Estimates from a network trained on simulations for known or invented materials (not simulated directly):

## LiRhP (space group P2_1/m)
ML-r2SCAN+rVV10 results
cohesive energy: 4.41 eV/atom

## Sr2Au2LaAs (space group P-6m2)
ML-r2SCAN+rVV10 results
cohesive energy: 4.14 eV/atom

## La3Cu3Ge (space group C2/m)
ML-r2SCAN meta-GGA results
cohesive energy: 4.26 eV/atom

## Mg2Pd17 (space group R-3m)
ML-r2SCAN meta-GGA results
cohesive energy: 4.03 eV/atom

## indium(III) iodide (space group P4_1)
ML-r2SCAN meta-GGA results
cohesive energy: 2.20 eV/atom

## PaRhSi (space group P6_3/mmc)
ML-r2SCAN meta-GGA results
cohesive energy: 6.35 eV/atom

## La2Ni5Cu5 (space group Pmmm)
ML-r2SCAN meta-GGA results
cohesive energy: 4.41 eV/atom

## NbFePdAs (space group Pnma)
ML-r2SCAN+rVV10 results
cohesive energy: 5.11 eV/atom

## Mn2FeSb3 (space group R-3m)
ML-r2SCAN meta-GGA results
cohesive energy: 3.21 eV/atom

## TlMnZrS3 (space group Cmcm)
ML-r2SCAN meta-GGA results
cohesive energy: 4.54 eV/atom

## CaTi4Se8 (space group R-3m)
ML-r2SCAN+rVV10 results
cohesive energy: 4.79 eV/atom

## Lu2CuS4 (space group Fd-3m)
ML-r2SCAN meta-GGA results
cohesive energy: 5.14 eV/atom

## AsCo (space group I4/mmm)
ML-r2SCAN+rVV10 results
cohesive energy: 4.03 eV/atom

## BiCuO2 (space group Fm-3)
ML-r2SCAN meta-GGA results
cohesive energy: 3.84 eV/atom

## ScZrIrPd (space group F-43m)
ML-r2SCAN meta-GGA results
cohesive energy: 6.16 eV/atom

## YCu2GaSe4 (space group I-42m)
ML-r2SCAN+rVV10 results
cohesive energy: 4.15 eV/atom

## Yb4Ir7Sb6 (space group Im-3m)
ML-r2SCAN meta-GGA results
cohesive energy: 5.07 eV/atom

## CuCoCr4S8 (space group F-43m)
ML-r2SCAN meta-GGA results
cohesive energy: 4.21 eV/atom

## NiAu2P (space group I4/mmm)
ML-r2SCAN+rVV10 results
cohesive energy: 4.01 eV/atom

## Ti11MnMg4 (space group Amm2)
ML-r2SCAN meta-GGA results
cohesive energy: 3.79 eV/atom

## SrTi3AlN11 (space group Cmm2)
ML-r2SCAN meta-GGA results
cohesive energy: 5.39 eV/atom

## Hf15Fe5Si19 (space group P-1)
ML-r2SCAN+rVV10 results
cohesive energy: 6.30 eV/atom

## LaNbO4 (space group C2/c)
ML-r2SCAN meta-GGA results
cohesive energy: 7.03 eV/atom

## lanthanum selenite (space group P6_3/m)
ML-r2SCAN meta-GGA results
cohesive energy: 4.95 eV/atom

## La9C2Se3 (space group P-3m1)
ML-r2SCAN meta-GGA results
cohesive energy: 5.15 eV/atom

## Sn2NiZn3 (space group R-3m)
ML-r2SCAN meta-GGA results
cohesive energy: 2.59 eV/atom

## HoTaB4 (space group P6/mmm)
ML-r2SCAN meta-GGA results
cohesive energy: 7.04 eV/atom

## C10H6Cl4InPSe2 (space group P-1)
ML-r2SCAN+rVV10 results
cohesive energy: 4.66 eV/atom

## LaScAl5Mo3 (space group I4/mmm)
ML-r2SCAN meta-GGA results
cohesive energy: 4.65 eV/atom

## Ba3SrZn3CuF16 (space group C2)
ML-r2SCAN meta-GGA results
cohesive energy: 4.58 eV/atom

## LiMgAuF8 (space group P21)
ML-r2SCAN meta-GGA results
cohesive energy: 3.44 eV/atom

## Sn15TiO17 (space group I4mm)
ML-r2SCAN meta-GGA results
cohesive energy: 4.64 eV/atom